Properties predicted by machine learning for real and hypothetical materials (not simulated directly).

Calculations on a Li2ZnTi3O8(310) slab (P4_332) with ML-r2SCAN+rVV10 yield a valence band maximum below the vacuum level of 6.65 eV.
With ML-r2SCAN+rVV10, we obtain for a Cs2MgO2(010) slab (Ibam) a valence band maximum below the vacuum level of 2.09 eV.
With ML-r2SCAN, we obtain for a ZnGaPTe(01-12) slab (R3m) a valence band maximum below the vacuum level of 5.32 eV.
Calculations on a Mg2CdZnS4(102) slab (I-42m) with ML-r2SCAN yield a valence band maximum below the vacuum level of 6.48 eV.
Calculations on a SrGd2O4(100) slab (Pnma) with ML-r2SCAN+U+rVV10 yield a valence band maximum below the vacuum level of 3.94 eV.
With ML-r2SCAN, we obtain for a KZnP(11-24) slab (P6_3/mmc) a valence band maximum below the vacuum level of 3.60 eV.
Calculations on a GeAs2O5(001) slab (P2_1) with ML-r2SCAN yield a valence band maximum below the vacuum level of 6.39 eV.
With ML-r2SCAN, we obtain for the (001) surface of ScIn17Al6O36 (P1) a valence band maximum below the vacuum level of 6.14 eV.
With ML-r2SCAN, we obtain for a Sb3AsSe6(010) slab (P2_1/m) a valence band maximum below the vacuum level of 5.11 eV.
Calculations on a Be6Al2B6C9(111) slab (Cm) with ML-r2SCAN yield a valence band maximum below the vacuum level of 4.20 eV.
Calculations on the (401) surface of Ni5Zn2O7 (C2/m) with ML-r2SCAN yield a valence band maximum below the vacuum level of 4.69 eV.
Calculations on the (110) surface of PdO (Fm-3m) with ML-r2SCAN+U yield a valence band maximum below the vacuum level of 5.39 eV.
Calculations on a Cd4HgTe5(120) slab (I-4) with ML-r2SCAN yield a valence band maximum below the vacuum level of 5.45 eV.
Calculations on a Ba4TaAl23N2O38(010) slab (P1) with ML-r2SCAN+rVV10 yield a valence band maximum below the vacuum level of 5.48 eV.
Calculations on a Na3Li3Mn3Se4S2(001) slab (I-4m2) with ML-r2SCAN yield a valence band maximum below the vacuum level of 3.39 eV.
Calculations on a Rb3TlTe2(211) slab (Ibam) with ML-r2SCAN yield a valence band maximum below the vacuum level of 3.29 eV.
With ML-r2SCAN+rVV10, we obtain for a K4Ti2Ga4Te5Se4(010) slab (C2/c) a valence band maximum below the vacuum level of 3.91 eV.
Calculations on a scheelite-type BiAsO4(100) slab with ML-r2SCAN+rVV10 yield a valence band maximum below the vacuum level of 7.52 eV.
Calculations on a Bi15PdV16O64(101) slab (Imm2) with ML-r2SCAN yield a valence band maximum below the vacuum level of 6.42 eV.
Calculations on the (100) surface of BaPbO2 (P21/c) with ML-r2SCAN yield a valence band maximum below the vacuum level of 4.88 eV.
With ML-r2SCAN+rVV10, we obtain for the (010) surface of In2TeSe2 (Cc) a valence band maximum below the vacuum level of 5.59 eV.
Calculations on the (100) surface of Sn(CO3)2 (Pa-3) with ML-r2SCAN yield a valence band maximum below the vacuum level of 8.12 eV.
Calculations on the (001) surface of Tl2Ag2SiTe4 (Fmm2) with ML-r2SCAN yield a valence band maximum below the vacuum level of 4.37 eV.
Calculations on a TlAlTe2(310) slab (I4/mcm) with ML-r2SCAN yield a valence band maximum below the vacuum level of 5.18 eV.